# Values estimated by a neural network for known or invented materials (not first-principles results)

We ran ML-r2SCAN on a Mo2N/AlSb(110) stack and found that its interfacial energy is 0.9 J m⁻². When a Pd2Si/ZnTe(001) stack is calculated with ML-r2SCAN, the interfacial energy is 1.0 J m⁻². When an YAs/6H-SiC(000-1) stack is calculated with ML-r2SCAN, the interfacial energy is 2.3 J m⁻². When a PdIn/InAlAs2(001) stack is calculated with ML-r2SCAN, the interfacial energy is 0.8 J m⁻². When an IrGe/AlN(000-1) stack is calculated with ML-r2SCAN, the interfacial energy is 2.0 J m⁻². We ran ML-r2SCAN on an Ag3Sn/CdS(000-1) stack and found that its interfacial energy is 0.5 J m⁻². We ran ML-r2SCAN on a Pd3Sn/Si(111) stack, with Al segregation and found that its interfacial energy is -0.1 J m⁻². We ran ML-r2SCAN on a HfOs/CdS(0001) stack and found that its interfacial energy is 0.2 J m⁻².